These calculated values have been blurred a little, so none is exact.

Approximate dielectric-dependent hybrid+SOC predicts the conduction band step from the first layer to the second layer for the β-Al1.25In0.25Ga0.5O3/β-(Al0.125Ga0.875)2O3 interface, (−201) orientation, at the in-plane lattice constant of β-Ga2O3 to be about -0.7 eV.
What does approximate HSE06+SOC give for the conduction band step from the first layer to the second layer of Hg0.25Cd0.75S0.625Te0.375/Hg0.375Zn0.1875Mg0.4375S on InP(001)? 0.1 eV.
Going by approximate HSE06+SOC, the conduction band step from the first layer to the second layer for the GaAsSb (Sb fraction 0.25)/AlAsSb (Sb fraction 0.1875) interface, (001) orientation, at the in-plane lattice constant of GaAs0.75Sb0.25 should be about 0.36 eV.
In this work, the conduction band step from the first layer to the second layer for the GaAsP (P fraction 0.1875)/In0.375Al0.625As0.25P0.75 interface, (001) orientation, at the in-plane lattice constant of AlP0.6875Sb0.3125 at the approximate HSE06+SOC level is about 0.2 eV.
For the InGaAs (In fraction 0.375)/AlGaAs (Al fraction 0.125) interface, (110) orientation, at the in-plane lattice constant of GaP0.5625Sb0.4375, the conduction band step from the first layer to the second layer at the approximate HSE06+SOC level of theory is about 0.39 eV.
Question: For the ZnSSe (Se fraction 0.9375)/Ge interface, (110) orientation, at the in-plane lattice constant of GaAs (remark: this method failed a lab check: barrier for electrons), what is the conduction band step from the first layer to the second layer in approximate HSE06+SOC? Answer: -0.06 eV.
Here the conduction band step from the first layer to the second layer for BiScO3/SrHfO3 on LaScO3(001) (remark: this method failed a lab check: barrier for electrons) is given by approximate dielectric-dependent hybrid+SOC as 1.62 eV.
Note on AlSb/Al0.125Ga0.875Sb on GaSb(001): conduction band step from the first layer to the second layer with approximate HSE06+SOC is -0.24 eV.
For a system consisting of the AlAsSb (Sb fraction 0.3125)/In0.25Al0.25Ga0.5As0.6875Sb0.3125 interface, (001) orientation, at the in-plane lattice constant of InP, the approximate HSE06+SOC conduction band step from the first layer to the second layer is -0.15 eV.
Using approximate HSE06+SOC, we find that the conduction band step from the first layer to the second layer for the InAs0.75P0.125Sb0.125/Al0.25Ga0.75As0.25Sb0.75 interface, (110) orientation, at the in-plane lattice constant of GaAs0.25Sb0.75 is 1.06 eV.
In this work, the conduction band step from the first layer to the second layer for ZnS0.0625Te0.9375/MgS0.5Te0.5 on ZnTe(001) at the approximate HSE06+SOC level is about 0.10 eV.
Our approximate HSE06+SOC estimate of the conduction band step from the first layer to the second layer for the SiSn (Sn fraction 0.09375)/SiGe (Ge fraction 0.75) interface, (001) orientation, at the in-plane lattice constant of Si0.25Ge0.75 is 0.67 eV.
The table lists the approximate HSE06+SOC conduction band step from the first layer to the second layer for the Al0.625Ga0.375P0.3125Sb0.6875/In0.875Al0.125As0.1875P0.8125 interface, (001) orientation, at the in-plane lattice constant of InP as -0.6 eV.
At the approximate HSE06+SOC level, the conduction band step from the first layer to the second layer for GaN/In0.125Al0.625Ga0.25N on Al0.25Ga0.75N(0001) is about 0.23 eV.
Going by approximate HSE06+SOC, the conduction band step from the first layer to the second layer for the GaAs/Al0.0625Ga0.9375P0.6875Sb0.3125 interface, (001) orientation, at the in-plane lattice constant of GaAs should be about 0.4 eV.
For the InGaAs (In fraction 0.0625)/AlGaAs (Al fraction 0.625) interface, (001) orientation, at the in-plane lattice constant of GaAs, the conduction band step from the first layer to the second layer expected from approximate HSE06+SOC is 0.44 eV.
